Estimated by a model fitted to DFT

Q: What does ML-estimated r2SCAN+rVV10 give for cubic germanium (110) with a L12 NbRh₃ (100) overlayer (remark: this method failed a lab check: work of separation)?
A: The work per unit area to separate the interface into two free surfaces is 3.94 J/m^2.

Task: estimate the ML-estimated r2SCAN+rVV10 result for Pnma GeSe(001) on R3c BiAlO3(11-20).
Answer: work per unit area to separate the interface into two free surfaces 0.73 J/m^2

Task: estimate the ML-estimated r2SCAN+rVV10 result for orthorhombic platinum silicide (011) with a L12 CuAu₃ (110) overlayer.
Answer: work per unit area to separate the interface into two free surfaces 2.49 J/m^2

Q: What does ML-estimated r2SCAN+rVV10 give for rutile iridium oxide (110) with a hexagonal thulium (0001) overlayer?
A: The work per unit area to separate the interface into two free surfaces is 6.28 J/m^2.

Q: What does ML-estimated r2SCAN+rVV10 give for cubic silver bromide (111) with a hcp lutetium (10-11) overlayer (remark: this method failed a lab check: work of separation)?
A: The work per unit area to separate the interface into two free surfaces is 2.5 J/m^2.

Task: estimate the ML-estimated r2SCAN+rVV10 result for WC-type molybdenum phosphide (10-11) with a fcc gold (100) overlayer.
Answer: work per unit area to separate the interface into two free surfaces 2.71 J/m^2

Task: estimate the ML-estimated r2SCAN+rVV10 result for trigonal SrZn₂As₂ (10-11) with a cubic ruthenium aluminide (100) overlayer (remark: this method failed a lab check: work of separation).
Answer: work per unit area to separate the interface into two free surfaces 2.96 J/m^2

Q: What does ML-estimated r2SCAN+rVV10 give for P6422 TaSi2(0001) on I4/mmm La2BiO2(101)?
A: The work per unit area to separate the interface into two free surfaces is 1.72 J/m^2.